Surrogate-model predictions

NiAl (110)/Li-terminated LiAlO2 (101) interface | estimated r2SCAN+rVV10 (remark: this method failed a lab check: a work of adhesion's change between two substrates) | interface separation energy 0.88 J/m^2
Ni(001) on Li2CO3(001) (zabuyelite structure) | estimated r2SCAN+rVV10 (remark: this method failed a lab check: a work of adhesion's change between two substrates) | interface separation energy 0.6 J/m^2
Ir (111)/Ge2Sb2Te5 (0001) interface | estimated r2SCAN+rVV10 (remark: this method failed a lab check: work of separation) | work of separation per unit area 1.78 J/m^2
P4mm BaTiO3(210) on P4mm PbTiO3(210) | estimated r2SCAN+rVV10 | work of separation per unit area 3.08 J/m^2
Pd3Te2 (010)/MgO (100) interface | estimated r2SCAN+rVV10 (remark: this method failed a lab check: work of separation) | work of separation per unit area 0.67 J/m^2
Er (0001)/Al (110) interface | estimated r2SCAN+rVV10 | work of separation per unit area 2.67 J/m^2
Au (001)/corundum-type In2O3 (11−20) interface | estimated r2SCAN+rVV10 (remark: this method failed a lab check: a work of adhesion's change between two substrates) | interface separation energy 1.09 J/m^2
Pd4S (110)/Ti3AlC (100) interface | estimated r2SCAN+rVV10 | work of separation per unit area 4.62 J/m^2